Machine-learning estimates (not calculations).

ML-r2SCAN with hybrid band edges run on a-Tb0.7Be0.3Se1.35 deposited on InGaAs2 (remark: a learned potential made the glass; this method failed a lab check; 4f levels left out) finished: electron barrier = 1.95 eV